Machine-learning estimates, not calculations

B on Si's site next to interstitial Be in 4H-SiC in P63mc was studied in surrogate HSE (remark: shallow levels aren't counted), where its Ec − ε(+1/-1) equals 0.38 eV. Within estimated HSE, P on B's site next to interstitial Cr in cubic BAs in F-43m (remark: shallow levels aren't counted) is found to have an Ec − ε(+1/0) of 0.7 eV. La on Hf's site next to Sc on Zr's site in HfZrO4 in Pc (an ordered alloy) was studied in ML-HSE (remark: shallow levels aren't counted), where its Ec − ε(+1/0) equals 4.93 eV. Within ML-predicted HSE, La on Mo's site next to a vacancy of Mo in 2H-MoS2 in P63/mmc (remark: shallow levels aren't counted) is found to have an Ec − ε(0/-1) of 0.88 eV. A substitutional Sr impurity at the Ce site neighboring a substitutional Ca impurity at the Ce site (Sr_Ce–Ca_Ce) in ceria (CeO2) in Fm-3m was studied in ML-estimated HSE (remark: shallow levels aren't counted), where its Ec − ε(-1/-2) equals 2.45 eV. S on Si's site next to a vacancy of Si in zinc-blende SiGe in F-43m (an ordered alloy) was studied in estimated HSE (remark: shallow levels aren't counted), where its Ec − ε(+1/0) equals 0.88 eV. Mg on Zr's site next to interstitial N in monoclinic ZrO2 in P21/c was studied in estimated HSE (remark: shallow levels aren't counted), where its Ec − ε(+3/+1) equals 4.22 eV. A H interstitial defect neighboring a substitutional Sb impurity at the Si site (H_i–Sb_Si) in hafnon (HfSiO4) was studied in ML-estimated HSE (remark: shallow levels aren't counted), where its Ec − ε(0/-2) equals 1.77 eV. Within ML-estimated HSE, La on Ge's site next to a vacancy of Ge in rutile GeO2 in P42/mnm (remark: shallow levels aren't counted) is found to have an Ec − ε(-4/-5) of 0.8 eV. C on Hf's site next to W on Hf's site in HfO2 in Pca21 was studied in ML-HSE (remark: shallow levels aren't counted), where its Ec − ε(-3/-4) equals 1.08 eV. A Na interstitial defect neighboring a substitutional Hf impurity at the B site (Na_i–Hf_B) in c-BN was studied in ML-predicted HSE (remark: shallow levels aren't counted), where its Ec − ε(0/-1) equals 0.09 eV. Within surrogate HSE, a substitutional Si impurity neighboring a substitutional Ru impurity (Si_C–Ru_C) in C in Fd-3m (remark: shallow levels aren't counted) is found to have an Ec − ε(+2/+1) of 3.16 eV.